Estimates, from a fitted model

compound | ML-estimated band gap [eV]
La1.5Bi0.5S3 | 1.55
CsGdSiGe3Se10 | 2.15
LiBi3Se5 | 0.37
Se1.576S0.394Ru | 1.00
KGa3Te5 | 1.43
Zr0.66Ta0.34S3 | 1.52
Pb3AsO5F | 3.54
FeCaW3O8 (space group P63mc) | 1.13
Nd2MnGa0.85Al0.15O6 (space group Pnma) | 1.71
Sr4Ir3PtO12 | 0.33
BaBrI0.94S0.06 | 5.24
TlNbSe2O7 | 3.64
Al3Cd2Cu3S8 | 2.67
Ho2CuSi4O12 | 3.81
Ba3YCr0.1Sc0.9S6 | 2.12
BaH4Co2As2O10 | 3.13
Sn0.891In0.109O | 1.72
Zn0.95Cd0.05O (space group P6_3mc) | 3.07
Li0.1Na0.9AsSe2 | 1.72
Li0.75Ag2.25P | 0.94
Na4MgSi0.1Ge1.9Se6 | 2.54
BeZnHg3Te5 | 0.77
Ge2SmInTe5 | 0.55
BiAuO3 (space group Pnma) | 1.82